Estimates for ideal, clean interfaces

Q: What does ML-estimated r²SCAN+rVV10 give for the cubic CdSe (110)/rhombohedral perovskite CsGeI3 (11-20) interface?
A: The work of separation (WoS) is 0.3 J m-2.

Q: What does ML-estimated r²SCAN+rVV10 give for the hexagonal MgB2 (0001)/cubic Laves phase YRh2 (110) interface?
A: The work of separation (WoS) is 4.59 J m-2.